ML estimates for materials that may not exist (not first-principles results):

When the (0001) surface plane of Cr3S4 (P63/m) is calculated with an ML model of the study of adsorption in HSE06 (starting from r²SCAN's structures), the ΔE_H* (HSE06) is -0.19 eV.